Q: What does ML-r²SCAN with HSE06's shift give for amorphous B69Y17La14 oxide (remark: a learned potential made the glass; this method failed a lab check)?
A: The estimated E_Tauc is 6.63 eV.

Task: estimate the ML-DFT-r2SCAN result for the (Ge_Ir + Ir_Ge) defect complex in tetragonal LaIrGe3 in No. 107 (charge: 0).
Answer: ΔE for site exchange of a nearby atom pair 1.76 eV

Task: estimate the ML-r²SCAN with HSE06 band edges result for a substitutional barium impurity at the potassium site (Ba_K) in monoclinic KHfS2F in No. 11 (remark: further charges may be stable).
Answer: transition level ε(+1/0) measured from the VBM 2.67 eV

Task: estimate the ML-DFT-r2SCAN result for the (102) surface of Mg3Sc12Al6Cu2Ni13 in P4/mmm.
Answer: surface energy 1.61 J/m2